Q: What does ML-r²SCAN give for Sm3NiGaS7 (P63)?
A: The bulk modulus B is 65 GPa.

Task: estimate the ML-r2SCAN+D3 result for a-Te-Sn-Si-Sb-S (33 at.% Sn, 11 at.% Si, 6 at.% Sb and 4 at.% S, balance Te) (remark: a learned potential made the glass).
Answer: predicted gap without tail states 1.2 eV

Task: estimate the ML-HSE result for the (21-1) surface of In7CoO12 (C2/c) (from the bulk band edges).
Answer: E_vac − E_VBM 7.4 eV

Task: estimate the ML-r²SCAN result for InPt on amorphous HfO2 (remark: a learned potential made the glass).
Answer: work of separation W_sep without relaxation 0.9 J m⁻²

Q: What does ML-r²SCAN give for Cd₂Sn (202̄1) (P6̄2m)?
A: The surface energy is 0.4 J m⁻².

Task: estimate the ML-r²SCAN result for La2Ni3Se4 (P-4m2).
Answer: unscreened plasma frequency 2.0 eV

Q: What does ML-r²SCAN give for a-HfO₂ with a PbPt overlayer, interfacial oxygen 4.5 nm⁻² (remark: a learned potential made the glass)?
A: The work of separation W_sep without relaxation is 2.1 J m⁻².

Task: estimate the ML-r²SCAN result for a neutral vacant N site (Va_{N}) in FeCr₇N₈ (P2/m) (N-rich conditions).
Answer: energy of formation 1.1 eV

Task: estimate the ML-HSE result for SIr₂ (Immm).
Answer: predicted Eg 0.0 eV

Task: estimate the ML-r²SCAN result for Mo₂NH (101̄1) (P3m1).
Answer: surface energy 2.5 J m⁻²

Task: estimate the ML-r²SCAN result for Zn3Cr2Ga2Ni12Mo2 (Fmmm).
Answer: shear modulus G 83 GPa

Q: What does ML-GGA-PBEsol give for AgPuF₆ (112̄0) (R3̄)?
A: The E_vac − E_VBM is 7.8 eV.

Q: What does an ML model of the study of a defect (r2SCAN, against HSE06's band edges) give for interstitial O in LiYO2 (I41/amd) (remark: further charges may be stable)?
A: The E_f(defect) at EF = (EV + EC)/2 for the most favorable chemical potentials is 1.0 eV.

Task: estimate the ML model of a learned potential result for amorphous aluminum tantalum silicon oxide (Ta/(Al+Ta+Si) = 0.37, Si/(Al+Ta+Si) = 0.22).
Answer: mass density (ρ) 4.5 g/cm³

Task: estimate the ML-r²SCAN result for Ti₃SiAg₄Te₆O₄ (R3̄).
Answer: E_form -1.3 eV/atom

Q: What does ML-r2SCAN+rVV10 give for amorphous Ta80Nb20 oxide (remark: a learned potential made the glass)?
A: The mass density (ρ) is 6.8 g/cm³.